# Values estimated by a neural network for known or invented materials

ordered Ca₀.₅Sr₁.₅Ga [Pmc2₁, no. 26] / ML-DFT (r2SCAN) / plasma frequency ω_p 1.72 eV
CoNaCl₃ [Cmcm, no. 63] / ML-r2SCAN+U / G 14.5 GPa
bilayer MgTe2 / ML-r2SCAN+rVV10 (remark: this method failed a lab check) / W_sep 0.294 J/m²
SrS₅ [P6/mmm, no. 191] / ML-DFT (r2SCAN) (remark: without LO-TO splitting) / highest Γ-point phonon frequency 510 1/cm
boron arsenate (BAsO₄) [P3₁21, no. 152] / ML-hybrid DFT (HSE06) / electronic part of the relative permittivity (ε_el) 2.95
Sn₃CdTiHfLu₆O₁₈ [R3m, no. 160] / ML-hybrid DFT (HSE06) / electronic part of the relative permittivity (ε_el) 4.27
Cu₂Bi₂Te₇ [R3̄m, no. 166] / ML-r2SCAN+U / K_0 40.1 GPa
VSbPt₂O₉ [I4/mmm, no. 139], vanadium on the Pt site / ML-DD-RSH-CAM (remark: further charges may be stable) / (+/0) defect level above the top of the valence band 0.71 eV
ZrPo3 [P21/m] / ML-r2SCAN+rVV10 / plasma frequency ω_p 3.57 eV
SrSiN₂ [P2₁/c, no. 14], Sr self-interstitial (Srᵢ), defect formation energy minimized over growth conditions / ML-r2SCAN with HSE06 band edges (remark: further charges may be stable) / midgap formation energy 4.90 eV
amorphous SiO2/HfO2 with an oxide layer of Ga / ML-DFT (r2SCAN) (remark: a learned potential made the glass; this method failed a lab check; the HfO2 is largely crystalline) / threshold voltage shift ΔV_th 0.134 V
SnRb₂Te₃ [Cmc2₁, no. 36], temperature: 300 K / ML-r2SCAN+rVV10 / monoisotopic lattice thermal conductivity 0.36 W/mK
(011) CuCaMnO₄ surface [Imma, no. 74] / ML-DFT (r2SCAN) / surface formation energy 1.05 J/m²
Pm-3m YPd3(100) on Fm-3m Cu(100), fit 4 / ML-r2SCAN+rVV10 (remark: this method failed a lab check) / ideal work of separation 3.33 J/m²
ZnS(0001)A [P6₃mc] [4H polytype] covered by SrZnF₄(101) [I4₁/a] / ML-r2SCAN+rVV10 (remark: this method failed a lab check) / ideal work of separation 1.06 J/m²
Nb₂BrClO₄ [Cc, no. 9] / ML-DFT (r2SCAN) / r2SCAN electronic dielectric constant 5.10
YSb on AlN(000-1) / ML-r2SCAN with HSE06 band edges (remark: this method failed a lab check) / φ_Bn 2.40 eV
Y₆Ge₂Zn [Immm, no. 71] / ML-DFT (r2SCAN) / plasma frequency ω_p 1.38 eV
Gd11Y5O24 [C2] / ML-DFT (r2SCAN) / r2SCAN electronic dielectric constant 3.90
Sr3AsP [P63/mcm] / ML-r2SCAN+rVV10 / K_0 39.6 GPa
Ga₄IrSc [Cmcm, no. 63], neutral missing Ir atom (v_Ir), iridium chemical potential at its upper limit / ML-DFT (r2SCAN) / E_f 2.23 eV
Cd₃K₂Cs₂O₅ [P1̄, no. 2] / ML-DFT (r2SCAN) / estimated band gap E_g 1.53 eV
PdSe(110) [P4₂/mbc] covered by AlInP₂(001) [P4̄m2] [zincblende (100)] / ML-r2SCAN+rVV10 (remark: this method failed a lab check) / ideal work of separation 1.09 J/m²
Ag₄NiPa [P2/m, no. 10] / ML-DFT (r2SCAN) / K_0 114 GPa
La2Co9Al8 [R-3m] / ML-DFT (r2SCAN) / plasma frequency ω_p 2.23 eV
potassium octahydrotriborate (KB₃H₈) [Cmcm, no. 63], (010) surface plane / ML-DFT (r2SCAN) / ionization potential 7.21 eV
LuFe₃ [P6₃/mmc, no. 194], Fe/Lu site exchange, charge: 0 / ML-DFT (r2SCAN) / E_f (close antisite pair) 3.13 eV
Ti₀.₀₇Si₀.₅₂N₀.₄₁ glass / ML-DFT (r2SCAN) (remark: a learned potential made the glass) / formation energy relative to the pure elements -0.70 eV per atom
Ni₉Cu₃Zr₄P₈ [Cc, no. 9] / ML-DFT (r2SCAN) / G 77 GPa
Ba3MnN4 [Pbca] / ML-DFT (r2SCAN) / ΔH_f -0.82 eV per atom
Bi₀.₃₄In₀.₀₈Se₀.₅₈ glass / ML-r2SCAN+rVV10 (remark: a learned potential made the glass) / density ρ 6.40 g cm⁻³
(010) Zn₄S₃Cl₂ surface [Cmc2₁, no. 36] / ML-r2SCAN+rVV10 / ionization potential 7.21 eV